Surrogate-model predictions

alpha-quartz SiO2, Be on Si's site next to Sn on Si's site | ML-estimated HSE06 (remark: shallow levels aren't counted) | position of the -1/-2 level above the VBM: 3.13 eV
ZnS [F-43m], interstitial Mo diffusion, zinc-blende, charge 0 | ML-estimated r2SCAN | hopping barrier for long-range diffusion: 1.05 eV
3C-SiC, C-on-Si substitution as a nearest neighbour of substitutional Pt on the Si site | ML-predicted HSE06 (remark: shallow levels aren't counted) | (0/-1) level measured from the valence band maximum: 1.21 eV
InGaZnO4 [P2/m], P on Zn's site next to interstitial Na, an ordered alloy | ML-estimated HSE06 | binding energy (positive if they attract) (between neutral defects): -0.16 eV
polar orthorhombic HfO2, zirconium at a hafnium site beside tungsten on the hafnium site | surrogate HSE06 | complex binding energy with E_F at mid-gap: 0.03 eV
β-Ga₂O₃, vanadium interstitial defect adjacent to a native O interstitial | ML-HSE06 | pair binding energy (Fermi level at the host's own trapped hole's level, > 0 is attractive): -0.67 eV
zinc-blende AlAs, nearest-neighbor pair of potassium replacing an aluminum atom and carbon in place of one aluminum atom | ML-HSE06 | complex binding energy for total charge -1: 1.47 eV
beta-Si3N4, I on N's site next to La on Si's site | surrogate HSE06 (remark: shallow levels aren't counted) | (+1/-1) level measured from the valence band maximum: 4.08 eV
bixbyite In2O3 [Ia-3], complex of Be substituting for In and Ca at an In site | ML-predicted HSE06 | binding energy of the +2 complex: 1.06 eV
BeO, +5 state of Sb_int, wurtzite | ML-estimated r2SCAN | migration barrier: 4.11 eV
rhombohedral LiTaO3, Ca(i) [+2] | surrogate r2SCAN | activation energy for migration: 1.87 eV
HfZrO4 [Pc], interstitially diffusing Bi carrying total charge +1, ordered ferroelectric | ML-predicted r2SCAN | migration energy: 1.32 eV
YF3 [Pnma], mobile interstitial Te [0], orthorhombic | surrogate r2SCAN | kinetic barrier to long-range diffusion: 0.68 eV
ceria (CeO2) [Fm-3m], Ag-on-Ce substitution directly beside the K_Ce substitutional defect | surrogate HSE06 | binding energy for Ag_Ce(-1) + K_Ce(-1) → Ag_Ce–K_Ce(-2): 1.09 eV
bixbyite Sc2O3, nearest-neighbor pair of a C_i interstitial and a Zr atom occupying a Sc site | ML-predicted HSE06 | energy gain upon Zr_Sc(+1) + C_i(+2) → Zr_Sc–C_i(+3): -0.27 eV
silicon, complex of a hydrogen atom at an interstitial site and a sodium interstitial | estimated HSE06 | binding energy associated with H_i(-1) + Na_i(+1) → H_i–Na_i(0): 1 eV